Surrogate-model predictions

Compound, Theory, Remark, Result
P2₁/m Bi₂In₄S₉(100) covered by Fm3̄m LiCl(100), ML-estimated r2SCAN+rVV10, -, work per unit area to separate the interface into two free surfaces 0.2 J/m^2
Pm3̄m Ni₃Si(110) covered by Fm3̄m TbAs(100), ML-estimated r2SCAN+rVV10, -, work per unit area to separate the interface into two free surfaces 2.7 J/m^2
Ce(111) on top of Al-ended Ta₂AlC(0001) (211 MAX structure), ML-estimated r2SCAN+rVV10, "this method has passed no lab check, and failed one on pairs that react", reversible work per unit area to separate the interface into two free surfaces 2.8 J/m^2
P6/mmm TaB2(10-11) on Pm-3m PdCu3(111), ML-estimated r2SCAN+rVV10, -, work per unit area to separate the interface into two free surfaces 3.1 J/m^2
Fm3̄m CoSi₂(110) covered by Fm3̄m NbN(100), ML-estimated r2SCAN+rVV10, -, work per unit area to separate the interface into two free surfaces 2.4 J/m^2
Pm-3n Mo3Si(100) on Fd-3m TiW(100) [bcc (100)], ML-estimated r2SCAN+rVV10, -, work per unit area to separate the interface into two free surfaces 4.8 J/m^2
I4/mcm Hf₂Ge(101) covered by P6̄m2 MoP(101̄1), ML-estimated r2SCAN+rVV10, -, work per unit area to separate the interface into two free surfaces 3.8 J/m^2
I-4 ZnIn2Te4(100) on Fm-3m SrS(100), ML-estimated r2SCAN+rVV10, -, work per unit area to separate the interface into two free surfaces 0.3 J/m^2